Surrogate-model predictions for materials that may not exist (not simulated directly).

Task: estimate the ML-r2SCAN result for Ru in Pd at 850 K.
Answer: GB segregation free energy -0.16 eV

Task: estimate the ML-r2SCAN result for hexagonal Hg₃ZrHf₉Ge [P6̄2m].
Answer: ωp 2.54 eV

Task: estimate the ML-r2SCAN+rVV10 result for Si₂₆.₄La₃.₈Ti₂.₄B₁.₇O₆₅.₈ glass (remark: a learned potential made the glass).
Answer: density 2.80 g cm⁻³

Q: What does ML-r2SCAN with hybrid band edges give for a 4H-SiC channel with an a-Zr₀.₇Si₀.₃O₁.₄₅N₀.₃₆ dielectric (remark: a learned potential made the glass; this method failed a lab check)?
A: The conduction-edge offset (insulator relative to the semiconductor) is 0.45 eV.

Q: What does ML-HSE06 with spin–orbit coupling give for the junction between AlSb₀.₃₇₅As₀.₆₂₅ and CdSe₀.₀₆₂₅S₀.₉₃₇₅, (110) orientation, at the in-plane lattice constant of In₀.₃₇₅Al₀.₆₂₅As (remark: this method failed a lab check)?
A: The valence band step from the second layer to the first layer is 1.42 eV.

Q: What does ML-r2SCAN give for the Au(H) alloy at 550 K?
A: The GB segregation free energy is -0.14 eV.

Q: What does ML-r2SCAN+rVV10 with HSE06 band edges give for the Ru₇B₃(101̄0) [P6₃mc]/NaH(100) [Fm3̄m] interface (remark: this method failed a lab check)?
A: The electron injection barrier is 1.56 eV.

Q: What does ML-r2SCAN give for Y2NiSi [P-3m1]?
A: The estimated Eg is 0.00 eV.

Q: What does ML-r2SCAN+rVV10 give for Sr(001) on scheelite-type HfGeO₄(001) (remark: this method failed a lab check)?
A: The interface separation energy is 1.57 J m-2.

Task: estimate the ML-r2SCAN+rVV10 result for orthorhombic Ga₂MgGeN₄ [Pmn2₁].
Answer: hole effective mass 1.40 mₑ

Task: estimate the ML-r2SCAN+rVV10 result for amorphous Al80Si11Sr9 oxide (remark: a learned potential made the glass).
Answer: density 3.18 g cm⁻³

Task: estimate the ML-r2SCAN result for the (112) surface of Pd16SiBi7 [I4/mmm].
Answer: work function Φ 4.32 eV

Task: estimate the ML-HSE06 result for monoclinic C₄H₆S₄ [P2₁/c].
Answer: optical permittivity ε_opt 3.50

Q: What does ML-r2SCAN+rVV10 with HSE06 band edges give for P63/mmc Nb2GaC(10-10) on R-3m B(10-11), fit 2 (remark: this method failed a lab check)?
A: The electron injection barrier is 1.43 eV.

Q: What does ML-r2SCAN+rVV10 give for CaHPO4 [P21/c] (remark: without LO-TO splitting)?
A: The highest optical phonon frequency at Γ is 3049 1/cm.

Task: estimate the ML-r2SCAN+rVV10 result for silver-germanium-antimony-tellurium glass (7 at.% Ag, 25 at.% Ge, 5 at.% Sb and 63 at.% Te) (remark: a learned potential made the glass).
Answer: formation energy per atom 0.06 eV per atom